{"compound": "Ho₃Pd₇Si₄(311̄) slab", "space_group": "C2/m, monoclinic", "method": "ML-r²SCAN", "work function Φ [eV]": 4.04}
{"compound": "YNi₃/6H-SiC(0001̄) Schottky junction", "method": "ML-r2SCAN with HSE06 band edges", "remark": "this method failed a lab check", "n-type Schottky barrier [eV]": 1.15}
{"compound": "Li2Zn3GeAs4", "space_group": "C222", "method": "ML-HSE", "predicted band gap [eV]": 0.58}
{"compound": "chalcopyrite BeSiP₂", "method": "ML-r2SCAN+rVV10", "r2SCAN-BTE orientationally averaged lattice thermal conductivity at 300 K in the isotopically pure limit [W/mK]": 137}
{"compound": "BaAgB3S6", "space_group": "Cc", "method": "ML-r²SCAN", "remark": "without LO-TO splitting", "highest phonon wavenumber at q = 0 (without LO–TO splitting) [cm⁻¹]": 966}
{"compound": "GaAl₂N₃(0001) slab", "space_group": "P3m1, trigonal", "method": "ML-r²SCAN", "ionization energy [eV]": 5.75}
{"compound": "BaPd₄BiAs₂", "space_group": "P4/mmm, tetragonal", "method": "ML-r²SCAN", "plasma energy [eV]": 4.38}
{"compound": "cubic YB₁₂(111)/cubic MgS(100), fit 2", "method": "ML-r2SCAN+rVV10", "remark": "this method failed a lab check", "work of interfacial separation [J m⁻²]": 1.00}